Estimated by a model fitted to DFT

According to ML-predicted r2SCAN+rVV10, rhombohedral Cs₂O(0001)/rhombohedral LaAlO₃(0001) has a work of separation of 0.66 J/m². According to ML-predicted r2SCAN+rVV10, AgMg(110) on BaO-ended BaTiO3(001) (cubic perovskite structure) (remark: this method failed a lab check: a work of adhesion's change between two substrates) has a work of separation of 0.57 J/m². At the ML-predicted r2SCAN+rVV10 level, I4/mcm CsN3(101) on Pmc21 AlInN2(110) [wurtzite (10-10)] shows a work of separation of 0.82 J/m². According to ML-predicted r2SCAN+rVV10, orthorhombic NiGe(001)/hexagonal NbN(10-10) has a work of separation of 1.87 J/m². At the ML-predicted r2SCAN+rVV10 level, L12 ThRh₃(100)/tetragonal Cu₂S(101) (remark: this method failed a lab check: work of separation) shows a work of separation of 3.12 J/m². At the ML-predicted r2SCAN+rVV10 level, P42/mnm GeO2(110) on Pm-3m RbCaF3(110) shows a work of separation of 1.69 J/m². According to ML-predicted r2SCAN+rVV10, cubic HoTe(100)/α-Ti₃SiC₂(10-12) has a work of separation of 1.57 J/m². According to ML-predicted r2SCAN+rVV10, ferroelectric orthorhombic HfO₂(110)/wolframite InNbO₄(110) has a work of separation of 3.12 J/m².